Surrogate-model predictions

| formula | space group | case | functional | migration barrier [eV] |
|---|---|---|---|---|
| SiC | F-43m | La migration by the vacancy mechanism, 3C, on Si's site, paired with a vacancy of Si, charge +3 | ML-estimated r2SCAN | 6.04 |